Within ML-r2SCAN+rVV10, a-Al–Ga–O (28 at.% Al, 12 at.% Ga and 60 at.% O) (remark: a learned potential made the glass) is found to have a Young's modulus E of 147 GPa.
Al(001) on GeO2(0001) (quartz structure) was studied in ML-r2SCAN+rVV10 with HSE06 band edges, where its electron barrier height equals 0.34 eV.
Al0.625Ga0.375As0.25P0.75/indium arsenide, coherently strained to (110)-oriented GaP was studied in ML-HSE06 + SOC (remark: this method failed a lab check), where its CBO (InAs relative to Al0.625Ga0.375As0.25P0.75) equals -0.74 eV.
a-GeAsS (atomic ratio Ge:As:S = 14:17:69) was studied in ML-r2SCAN+D3 (remark: a learned potential made the glass), where its formation energy equals -0.13 eV atom⁻¹.